tetragonal O6SSc2 (P42/mnm) by ML-DFT (r2SCAN) → direction-averaged phonon thermal conductivity of the isotopically pure crystal at 300 K from the Boltzmann transport equation with r2SCAN 11.2 W/m-K
K4Na2Mg3Si3Se12 (P1), at 300 K by ML-r²SCAN+rVV10 → lattice thermal conductivity κ_l in the absence of isotopic disorder 0.41 W/m-K
Bi2OS2 (Pnma), temperature: 300 by ML-DFT (r2SCAN) → direction-averaged phonon thermal conductivity of the isotopically pure crystal at 300 K from the Boltzmann transport equation with r2SCAN 1.51 W/m-K
orthorhombic AsBaMgSbSr (Cmc21), evaluated at temperature T = 300 K by ML-r²SCAN+rVV10 → lattice thermal conductivity κ_l in the absence of isotopic disorder 2.25 W/m-K
triclinic As4BaCo2O14 (P-1), evaluated at temperature T = 300 K by ML-r²SCAN+U → lattice thermal conductivity κ_l in the absence of isotopic disorder 3.4 W/m-K
SnSi3S8 (Immm), at 300 K by ML-DFT (r2SCAN) → lattice thermal conductivity κ_l in the absence of isotopic disorder 8.1 W/m-K
orthorhombic AlBiO3 (Pmn21) by ML-DFT (r2SCAN) → direction-averaged phonon thermal conductivity of the isotopically pure crystal at 300 K from the Boltzmann transport equation with r2SCAN 4.3 W/m-K
orthorhombic Bi3O24Sc12Tm (P212121), evaluated at temperature T = 300 K by ML-DFT (r2SCAN) → lattice thermal conductivity κ_l in the absence of isotopic disorder 2.31 W/m-K